formula; symmetry; system; functional; remark; result
ScGa on CdZnTe2(001); -; -; ML-r2SCAN; -; interfacial energy σ -0.31 J m⁻²
Ti2Ni2Sb; P4/mbm; -; ML-r2SCAN; -; ΔEf -0.45 eV/atom
cubic FeCo(110) on tetragonal MgSiAs2(100); -; -; ML-r2SCAN+rVV10 with HSE06 band edges; this method failed a lab check; n-type Schottky barrier 1.03 eV
Pd3Ti4Zr3; I-43d; (110) surface plane; ML-RPBE; -; RPBE Ead(OH) -2.29 eV
Ag2GeS4Tl2; P2/m; (001) surface plane; ML-r2SCAN; -; VBM depth below vacuum 4.72 eV
In2Pd3Pt2; C2/m; (001) surface plane; ML-r2SCAN; -; γ_surf 1.33 J m⁻²
KS2Tb; R-3m; T = 300 K; ML-r2SCAN+rVV10; -; κL (isotopically pure) 5.2 W m-1 K-1
interface of GaAs1−xPx (x = 0.0625) with AlP1−xSbx (x = 0.3125) grown on GaAs0.9375P0.0625(001); -; -; ML-HSE06 with spin–orbit coupling; this method failed a lab check; VBO (GaAs0.9375P0.0625 relative to AlP0.6875Sb0.3125) 0.12 eV
BaLaRu2Ge2; P4mm; -; ML-r2SCAN; -; intraband plasma frequency 2.32 eV
Pt3Te4/ZnO(0001) Schottky junction; -; -; ML-r2SCAN; -; interfacial energy σ 1.20 J m⁻²
NaErTe2; R-3m; neutral Er vacancy, Er-rich; ML-r2SCAN; -; E_f 6.88 eV
K4RbAt5; Immm; -; ML-r2SCAN+rVV10; -; valence-band hole effective mass 1.79 m0
Ru2SnTi; P4/mmm; -; ML-r2SCAN; -; predicted bandgap energy 0.00 eV
amorphous germanium-antimony-tellurium-selenium (12 at.% Ge, 28 at.% Sb, 33 at.% Te and 27 at.% Se); -; -; ML-r2SCAN; a learned potential made the glass; static k value 30.9
Al3Be3GePd3W2; P3m1; -; ML-r2SCAN; -; B0 169 GPa
Co3Ge5Y2; Ibam; (011) surface plane; ML-r2SCAN; -; work function Φ 4.07 eV